ML-DFT (r2SCAN) predicts that amorphous Sc58Hf30Si12 oxide (remark: a learned potential made the glass) has a static k value of 17.

ML-DFT (r2SCAN) gives amorphous Sn58Al42 oxynitride with 50% N (remark: a learned potential made the glass) a static k value of 17.

ML-DFT (r2SCAN) gives amorphous Al52Si37P11 oxide (remark: a learned potential made the glass) a static k value of 5.5.

ML-DFT (r2SCAN) gives amorphous Si47Ti31Ta22 oxynitride with 39% N (remark: a learned potential made the glass) a static k value of 15.

ML-DFT (r2SCAN) gives amorphous 53.3Al2O3-33.3TiO2-8.3Ga2O3-5Nb2O5 (mol%) (remark: a learned potential made the glass) a static k value of 13.

ML-DFT (r2SCAN) gives amorphous 55Ta2O5-24.8TiO2-20.2HfO2 (mol%) (remark: a learned potential made the glass) a static k value of 20.

ML-DFT (r2SCAN) predicts that amorphous Ge15Si16Se40S29 (remark: a learned potential made the glass) has a static k value of 6.1.

ML-DFT (r2SCAN) predicts that amorphous Hf44La33Al23 oxide (remark: a learned potential made the glass) has a static k value of 19.

ML-DFT (r2SCAN) gives amorphous 35.1SnO2-17Ga2O3-24.6GeO2-23.4SiO2 (mol%) (remark: a learned potential made the glass) a static k value of 10.

ML-DFT (r2SCAN) predicts that amorphous W70Ni16Nb14 oxide (remark: a learned potential made the glass) has a static k value of 11.

ML-DFT (r2SCAN) predicts that amorphous 96.9ZrO2-3.1La2O3 (mol%) (remark: a learned potential made the glass) has a static k value of 24.

ML-DFT (r2SCAN) gives amorphous 87SiO2-13Na2O (mol%) (remark: a learned potential made the glass) a static k value of 4.9.

ML-DFT (r2SCAN) predicts that amorphous B31W31Si21Sb17 oxide (remark: a learned potential made the glass) has a static k value of 7.2.

ML-DFT (r2SCAN) predicts that amorphous K40As48S12 (remark: a learned potential made the glass) has a static k value of 13.

ML-DFT (r2SCAN) predicts that amorphous Ge57Te19As24 (remark: a learned potential made the glass) has a static k value of 25.

ML-DFT (r2SCAN) predicts that amorphous 64.9ZrO2-31.1K2O-4.1Li2O (mol%) (remark: a learned potential made the glass) has a static k value of 14.

ML-DFT (r2SCAN) predicts that amorphous 52.6SnO2-21.7Ga2O3-9.9In2O3-15.8WO3 (mol%) (remark: a learned potential made the glass) has a static k value of 14.

ML-DFT (r2SCAN) gives amorphous 64.9WO3-22.3In2O3-12.8Ga2O3 (mol%) (remark: a learned potential made the glass) a static k value of 11.

ML-DFT (r2SCAN) predicts that amorphous P81Hf14La5 oxide (remark: a learned potential made the glass) has a static k value of 6.2.

ML-DFT (r2SCAN) predicts that amorphous Pb0.4Si0.36Y0.19B0.05O1.17N0.207 (remark: a learned potential made the glass) has a static k value of 15.

ML-DFT (r2SCAN) predicts that amorphous 76.1In2O3·16.5SnO2·7.3Ga2O3 (remark: a learned potential made the glass) has a static k value of 16.

ML-DFT (r2SCAN) gives amorphous Si13Nb12S28Se47 (remark: a learned potential made the glass) a static k value of 8.

ML-DFT (r2SCAN) predicts that amorphous Zr0.67Sc0.33O0.734N0.734 (remark: a learned potential made the glass) has a static k value of 28.

ML-DFT (r2SCAN) predicts that amorphous 44.9Al2O3-33.3HfO2-21.7GeO2 (mol%) (remark: a learned potential made the glass) has a static k value of 11.

ML-DFT (r2SCAN) predicts that amorphous In39Al24Sn22Zn15 oxide (remark: a learned potential made the glass) has a static k value of 14.

ML-DFT (r2SCAN) gives amorphous 36.1Ga2O3-36.7GeO2-27.2ZnO (mol%) (remark: a learned potential made the glass) a static k value of 11.

ML-DFT (r2SCAN) predicts that amorphous B0.96Zr0.04O0.252N0.845 (remark: a learned potential made the glass) has a static k value of 6.3.

ML-DFT (r2SCAN) predicts that amorphous Si0.59Te0.37Al0.04O0.792N0.792 (remark: a learned potential made the glass) has a static k value of 11.

ML-DFT (r2SCAN) gives amorphous 42.9Ta2O5-42.9SiO2-14.3HfO2 (mol%) (remark: a learned potential made the glass) a static k value of 12.

ML-DFT (r2SCAN) gives amorphous 98SiO2-2P2O5 (mol%) (remark: a learned potential made the glass) a static k value of 3.8.

ML-DFT (r2SCAN) predicts that amorphous Si74B26 oxynitride with 68% N (remark: a learned potential made the glass) has a static k value of 6.5.

ML-DFT (r2SCAN) predicts that amorphous Si86S14 oxide (remark: a learned potential made the glass) has a static k value of 3.9.